compound; theory; remark; conduction band step from the substrate to the film [eV]
chalcopyrite CuInTe2 (110) on an α-BaCu2S2 (100) substrate; ML-r²SCAN+rVV10 with HSE06 band edges; -; -0.89
Pm-3m RbCaF3(100) on C2/c Ta2O5(110); ML-r²SCAN+rVV10 with HSE06 band edges; -; 1.59
tetragonal SrTiN2 (001) on a cubic CsF (110) substrate; ML-r²SCAN+rVV10 with HSE06 band edges; -; -0.54
hexagonal WSe2 (0001) on a spinel MgSc2S4 (110) substrate; ML-r²SCAN+rVV10 with HSE06 band edges; -; 0.29
rhombohedral LaAlO3 (01-12) on an orthorhombic Ca2Sn (100) substrate; ML-r²SCAN+rVV10 with HSE06 band edges; -; 0.75
monoclinic PbTi3O7 (100) on an orthorhombic GeSe (001) substrate; ML-r²SCAN+rVV10 with HSE06 band edges; -; 0.35
chalcopyrite MgGeP2 (110) on a cubic FeSi (100) substrate; ML-r²SCAN+rVV10 with HSE06 band edges; -; 0.39
monoclinic SrBi2O4 (100) on an antifluorite K2S (111) substrate; ML-r²SCAN+rVV10 with HSE06 band edges; -; -0.49
cubic KBr (100) on a tetragonal BaS3 (100) substrate; ML-r²SCAN+rVV10 with HSE06 band edges; -; 1.66
cubic MgRh2O4 (111) on a cubic BaSnO3 (100) substrate; ML-r²SCAN+rVV10 with HSE06 band edges; -; 1.49
P4/nmm NdSF(001) on C2/m Ga2O3(100); ML-r²SCAN+rVV10 with HSE06 band edges; 4f levels left out; -1.22
Fm-3m RbBr(100) on Fd-3m MgAl2O4(110); ML-r²SCAN+rVV10 with HSE06 band edges; -; -1.53